Formula, Space group, System, Theory, Result
MgPtSb, F-43m, (110) surface, ML-RPBE, "CH3 adsorption energy using the revised PBE functional of Hammer, Hansen and Nørskov 0.87 eV"
MnPt4Zn, Cmcm, (1 0 0) facet, ML-RPBE, RPBE adsorption energy of H -0.34 eV